At the ML-r2SCAN meta-GGA level, the neodymium yttrium tungsten nitride Nd9Y6W10N30 in I4/mmm shows a formation energy of -1.3 eV atom⁻¹.

According to ML-r²SCAN+D3, melt-quenched amorphous Si0.15As0.31Se0.15S0.39 (remark: a learned potential made the glass) has an estimated bandgap without tail states of 2.1 eV.

According to ML-r2SCAN meta-GGA, K3Sr2SbO6 in C2/m has a static dielectric constant κ of 10.

According to ML-r2SCAN meta-GGA, the interface between ErS and InP(100) has an interfacial energy of 0.1 J/m2.